CoSb2O6 (P42/mnm), (101) surface, from the bulk band edges
functional: ML-r2SCAN
ionization energy: 6.69 eV

a-BaO-B2O3-Y2O3-La2O3 (molar ratio 83:8.2:5.8:2.9)
functional: ML-r2SCAN+rVV10
remark: a learned potential made the glass
density: 5.29 g/cm³

YMnSiN (P4/nmm)
functional: ML-r2SCAN
bulk resistivity at room temperature: 65 μΩ cm

Sr4TiIr3O12 (I-42m)
functional: ML-HSE06
predicted energy gap: 0.00 eV

B2 PrHg(100) contact to orthorhombic CaB2O4(001)
functional: ML-r2SCAN+rVV10 with HSE06 band edges
remark: this method failed a lab check; 4f levels left out
Ec − EF at the interface: 1.39 eV

Mg2CdHgSe2S2 (#1), (021) surface plane, from the bulk band edges
functional: ML-r2SCAN
ionization energy: 6.33 eV

AgPd2F12 (P-1)
functional: ML-r2SCAN+U+rVV10
formation energy: -1.24 eV atom⁻¹

a-S47Ge27Si12Ga8Se6
functional: ML-r2SCAN+D3
remark: a learned potential made the glass
per-atom formation energy: -0.36 eV atom⁻¹

W79Mo21 metallic glass
functional: ML-r2SCAN
remark: a learned potential made the glass
density: 16.35 g/cm³

Ca3YPtRuO9 (#12)
functional: ML-r2SCAN
remark: without LO-TO splitting
highest-frequency Γ mode without LO–TO splitting: 741 cm^-1

cubic MgAl2O4(100)/TiO2(100) [P42/mnm] interface
functional: ML-r2SCAN+rVV10
remark: this method failed a lab check
separation work: 2.42 J/m^2

NiAu5Zn2 (#55)
functional: ML-r2SCAN
formation energy: -0.12 eV atom⁻¹

Ba(110) on Ta2O5(100) (B-type pentoxide structure)
functional: ML-r2SCAN+rVV10 with HSE06 band edges
Ec − EF at the interface: 0.38 eV

PdPt2P (Cmcm), (130) surface
functional: ML-r2SCAN
surface energy per unit area: 1.33 J/m^2

La3CuSnSe7 (#173), vacancy on the Cu sublattice (V(Cu))
functional: ML-DD-RSH-CAM
remark: further charges may be stable
E(+/0) - E_VBM: 0.22 eV

HfTiSi2 (Pnma), (110) surface
functional: ML-RPBE
RPBE adsorption energy of N: -1.06 eV

hexagonal Ti3Se4(11-20) contact to B1 CdO(100)
functional: ML-r2SCAN+rVV10 with HSE06 band edges
remark: this method failed a lab check
Ec − EF at the interface: -0.94 eV

Ag(001) on Li2O(111) (antifluorite structure)
functional: ML-r2SCAN+rVV10
remark: this method failed a lab check
ideal work of separation (W_sep): 0.58 J/m^2

ZnY2S4 (#227), neutral vacancy on the S sublattice (V(S)), sulfur-rich environment
functional: ML-r2SCAN
formation energy: 3.72 eV

face-centered cubic Al(110) contact to cubic SrO(100), fit 2
functional: ML-r2SCAN+rVV10 with HSE06 band edges
remark: this method failed a lab check
Ec − EF at the interface: 0.87 eV

In0.5Al0.25Ga0.25As/In0.5Al0.375Ga0.125As interface on InP(001)
functional: ML-HSE06 + spin-orbit coupling
remark: this method failed a lab check
conduction band offset of In0.5Al0.375Ga0.125As with respect to In0.5Al0.25Ga0.25As: 0.12 eV

LiMgBi (#187)
functional: ML-r2SCAN
formation energy: -0.47 eV atom⁻¹

amorphous Si53Y26La21 oxide
functional: ML-r2SCAN
remark: a learned potential made the glass
predicted Eg (with band tails): 4.58 eV

a-S33Se33As26Ge8
functional: ML-r2SCAN+D3
remark: a learned potential made the glass
per-atom formation energy: -0.08 eV atom⁻¹

Al2CO (I-42d), (110) surface
functional: ML-r2SCAN+rVV10
ionization energy: 5.07 eV

β-Al1.25In0.5Ga0.25O3/β-Al0.5In0.25Ga1.25O3 interface on β-Al0.25Ga1.75O3(010)
functional: an ML model of a dielectric-dependent hybrid + spin-orbit coupling
remark: this method failed a lab check
valence band offset of β-Al1.25In0.5Ga0.25O3 with respect to β-Al0.5In0.25Ga1.25O3: -0.23 eV

ZnPdScF7 (#2), vacancy on the F sublattice (V(F))
functional: ML-r2SCAN with HSE06 band edges
remark: further charges may be stable
E(+/0) - E_VBM: 2.28 eV

C16H14Br2S2 (C2/m), (001) surface
functional: ML-r2SCAN+rVV10
surface energy per unit area: 0.09 J/m^2

TiV2ZnO8 (#123)
functional: ML-r2SCAN
conduction-band effective mass: 1.47 mₑ

LiBaAlF6 (P-31c)
functional: ML-r2SCAN and HSE06
static dielectric constant: 7.5

Mn5As2H3N2ClO5 (#15)
functional: ML-r2SCAN+rVV10
conduction-band effective mass: 1.43 mₑ

CaGa2O6 (#162), T = 300 K
functional: ML-r2SCAN
isotopically pure lattice thermal conductivity: 8.9 W/(m K)